Estimates for ideal, clean interfaces

{"formula": "TiN(001) on Mg-ended MgB2(0001) (aluminium diboride structure)", "xc": "ML-r²SCAN+rVV10", "remark": "this method has passed no lab check, and failed one on pairs that react", "interfacial work of separation [J/m²]": 1.06}
{"formula": "R-3m Ca2PI(10-14) on P63/mmc BN(0001)", "xc": "ML-r²SCAN+rVV10", "interfacial work of separation [J/m²]": 0.24}
{"formula": "tetragonal V3B2 (100) on a cubic RbGeI3 (110) substrate", "xc": "ML-r²SCAN+rVV10", "remark": "this method failed a lab check: work of separation", "interfacial work of separation [J/m²]": 1.88}
{"formula": "trigonal Sb2Te (0001) on a rhombohedral RbLuSe2 (0001) substrate", "xc": "ML-r²SCAN+rVV10", "remark": "this method failed a lab check: work of separation", "interfacial work of separation [J/m²]": 0.3}
{"formula": "CoAl (110) on berlinite-structured AlPO4 (10−12)", "xc": "ML-r²SCAN+rVV10", "remark": "this method failed a lab check: a work of adhesion's change between two substrates", "interfacial work of separation [J/m²]": 0.78}
{"formula": "tetragonal SrGa4 (103) on a cubic LaMg (100) substrate", "xc": "ML-r²SCAN+rVV10", "interfacial work of separation [J/m²]": 1.93}
{"formula": "Fd-3m YPt2(100) on P-43m Cu3NbS4(100)", "xc": "ML-r²SCAN+rVV10", "remark": "this method failed a lab check: work of separation", "interfacial work of separation [J/m²]": 2.03}
{"formula": "tetragonal BaTiO3 (100) on a cubic NaBr (100) substrate", "xc": "ML-r²SCAN+rVV10", "interfacial work of separation [J/m²]": 1.03}